Estimates, from a fitted model

For each compound: ML-estimated elastic constant C44 [GPa]; ML-estimated Debye temperature [K]; ML-estimated bulk modulus [GPa]
PbMg0.2Nb0.8O3 = 57, 323, 100
BiAu = 13, 123, 67
Fe0.85Ni0.15 = 110, 426, 150
K2Er = 3.2, 108, 7.2
Fe0.42Mn0.58 = 120, 430, 120
Pd3Si = 71, 320, 180
Fe0.52Mn0.48 [Fm-3m] = 150, 452, 130
LiBrO3 = 18, 322, 30